Output of a DFT surrogate for possibly hypothetical materials (not first-principles results):

ScV2O6 [Cm, #8]
functional: ML-r²SCAN+U and HSE06
electronic permittivity: 4.69

amorphous Ge38Sb7Se55
functional: ML-r²SCAN
remark: a learned potential made the glass
static dielectric constant: 18.2

PdTaBO6 [Pna21, #33], (110) face
functional: an ML model of the study of adsorption in HSE06+D4 (starting from r²SCAN's structures)
adsorption energy of H by HSE06+D4: -2.66 eV

spinel AgIn5S8, tin incorporated on the indium sublattice
functional: an ML model of the study of a defect (r²SCAN, against HSE06's band edges)
remark: further charges may be stable
defect's formation energy in mid-gap, under the growth that favours it: -0.61 eV

LaReO4(CO3) [P21/c, #14]
functional: ML-r²SCAN+rVV10
shear modulus: 22.1 GPa

Zn3CdTi8F40 [Cm, #8]
functional: ML-PBE0
predicted band gap: 6.85 eV

RbW14AuSe24O7 [Cm, #8]
functional: ML-r²SCAN+rVV10
electron effective mass: 2.19 electron masses

CaSi2/InGaAs2 (001) Schottky junction
functional: ML-r²SCAN
interface energy: -0.56 J/m²

LiLa2CuGa2Ta2O12 [P42/n, #86]
functional: ML-r²SCAN
shear modulus: 80 GPa

Ge0.24Sb0.09Te0.67 glass
functional: ML-r²SCAN+rVV10
remark: a learned potential made the glass
density: 5.55 g/cm³

NaGdCr4S8 [P21/c]
functional: ML-r²SCAN and r²SCAN+rVV10
electronic permittivity: 8.6

Zn6PdPt2Mg [R3, #146]
functional: ML-r²SCAN
predicted band gap: 0.00 eV

Ni2Bi3AuS7 [R-3m, #166]
functional: ML-r²SCAN
electronic permittivity by r2SCAN: 15.1

MnNbVSe4S2 [P-3m1, #164]
functional: ML-r²SCAN+rVV10
predicted band gap: 0.00 eV

Sb3Se2 [P-3m1, #164]
functional: ML-r²SCAN+rVV10
shear modulus: 17.9 GPa

Sr2AgCuF8 [P-1, #2]
functional: ML-r²SCAN
predicted band gap: 1.20 eV

Al0.875Ga0.125Sb/In0.9375Ga0.0625As, strained to InAs (001)
functional: ML-HSE06 + spin-orbit coupling
remark: this method failed a lab check
electron barrier from the first layer into the second: -1.37 eV

gallium yttrium lanthanum oxynitride glass (Y/(Ga+Y+La) = 0.36, La/(Ga+Y+La) = 0.2, N/(N+O) = 0.18)
functional: ML-r²SCAN
remark: a learned potential made the glass
formation energy: -2.66 eV/atom

Ag2ScInTe4 [I-4]
functional: ML-r²SCAN
static dielectric constant: 10.6

cubic ZrCoBi (100) with a cubic Fe (110) overlayer
functional: ML-r²SCAN+rVV10 with HSE06 band edges
remark: this method failed a lab check
electron barrier: 0.47 eV

Li3Ta8Ir8Al3Sn5 [R3m, #160], (11-20) face, from the bulk band edges
functional: ML-r²SCAN+rVV10
ionization energy: 4.45 eV

rhombohedral Bi2Te3 (0001) with a hexagonal YGa2 (10-11) overlayer
functional: ML-r²SCAN+rVV10 with HSE06 band edges
remark: this method failed a lab check
electron barrier: -0.77 eV

cubic Pt (110)/orthorhombic Si2CN4 (100)
functional: ML-r²SCAN+rVV10
remark: this method failed a lab check
work of separation: 1.81 J/m²

6H SiC (10-10) with a hexagonal Ho (10-11) overlayer
functional: ML-r²SCAN+rVV10 with HSE06 band edges
remark: this method failed a lab check; 4f levels left out
electron barrier: 1.55 eV

Zr2NiIr [Fm-3m, #225]
functional: ML-r²SCAN
plasma frequency: 5.10 eV

CaZr8RuC5O7 [C2/m, #12]
functional: ML-r²SCAN
formation energy: -2.21 eV per atom

chalcopyrite BeSnP2, (001) face, from the bulk band edges
functional: ML-r²SCAN
ionization energy: 5.45 eV

La2YF11 [Ibam, #72]
functional: ML-r²SCAN
hole mass: 8.8 m_e

tetragonal BiOCl (001) grown on tetragonal AgYTe2 (100), coincidence cell 2
functional: ML-r²SCAN+rVV10 with HSE06 band edges
valence offset (film less substrate): -2.44 eV

La4GaCBi [Cmcm], (110) surface
functional: ML-r²SCAN
surface energy: 0.73 J/m²

Si2Te [R-3m, #166]
functional: ML-r²SCAN
remark: without LO-TO splitting
highest zone-center phonon: 477 cm⁻¹

CeSc3Bi2IrO12 [P42mc]
functional: ML-r²SCAN
predicted band gap: 0.33 eV